Learned estimates of DFT results (not simulated directly)

[ML-r2SCAN] RbHf3N4(11-20) [P63mc, hexagonal]: surface energy = 1.18 J/m2
[ML-r²SCAN with HSE06 band edges] MgMoO4 [P2/c], Li on Mg's site, in the growth that favours it most (remark: further charges may be stable): formation energy with Fermi level in mid gap = 0.94 eV
[ML-r²SCAN+rVV10] GaSn2SbSe5 [Cmc21, orthorhombic]: mean electron mass = 0.33 m_e
[ML-r²SCAN+rVV10 with HSE06 band edges] hexagonal Na3As(10-10) contacted by orthorhombic Nb2C(100), fit 2 (remark: this method failed a lab check): electron barrier = -0.45 eV
[ML-r²SCAN with HSE06 band edges] Nb3In/O-terminated diamond(100) interface (remark: this method failed a lab check): electron barrier = 3.42 eV
[ML-r²SCAN+U and HSE06] elpasolite Rb2KCrF6: static permittivity = 6.39
[ML-r²SCAN+rVV10 with HSE06 band edges] LiF(001) (rock salt structure)–Zr(0001) interface: electron barrier = 4.80 eV
[ML-r²SCAN+rVV10 with HSE06 band edges] monoclinic Te2O5(001) deposited on orthorhombic CsPbBr3(010): valence offset (film less substrate) = -2.86 eV
[ML-HSE06 with spin–orbit coupling] InAlP (50% In)/ZnCdSe (37.5% Zn) interface, (001) orientation, at the in-plane lattice constant of GaP (remark: this method failed a lab check): hole barrier from the first layer into the second = -0.03 eV
[ML-HSE06] BaThI6 [Pmma]: electronic permittivity = 4.89
[ML-r2SCAN] Li2LaNd3N6 [P4/mmm, tetragonal]: energy of formation = -1.06 eV/atom
[ML-r2SCAN] Na2SiO3 [Cmc21], (100) surface: ionization energy = 4.79 eV
[ML-HSE06] Gd3SbO7 [P-1], (-112) surface, from the bulk band edges: ionization energy = 7.17 eV
[ML-r2SCAN] Dy3NiSn3 [C2/m, monoclinic]: plasma frequency = 2.34 eV
[ML-r²SCAN+rVV10] V3O6(AsO4) [P-4m2]: shear modulus = 40.2 GPa
[ML-r²SCAN+rVV10] amorphous Al73Ca15Zr12 oxide (remark: a learned potential made the glass): formation energy = -3.31 eV/atom
[ML-r²SCANh] Mg16Hf7SnO32 [C2, monoclinic]: predicted band gap = 5.84 eV
[ML-HSE06 with spin–orbit coupling] InAlN (37.5% In)/InAlN (12.5% In) interface, (10−10) orientation, at the in-plane lattice constant of GaN (remark: this method failed a lab check): electron barrier from the first layer into the second = 0.91 eV
[ML-r²SCAN with HSE06 band edges] Ir2P/ZnTe(001) interface (remark: this method failed a lab check): electron barrier = 1.31 eV
[ML-HSE06] Hg2BeTe3 [Cmc21, orthorhombic], I on the Te site (remark: further charges may be stable): transition level above valence band (+1/0) = 1.18 eV
[ML-r2SCAN] Ag4In3 [I4/mmm]: shear modulus = 17.6 GPa
[ML-r²SCAN+rVV10] glassy Si–Na–Ba–O (29.2 at.% Si, 5.9 at.% Na, 1.8 at.% Ba and 63.1 at.% O) (remark: a learned potential made the glass): Young's modulus = 57 GPa
[ML-r2SCAN] NaTi2SbO6 [P4mm, tetragonal]: hole mass = 1.29 m_e
[ML-r2SCAN] Hf2CuAl3 [R-3m, rhombohedral]: predicted band gap = 0.00 eV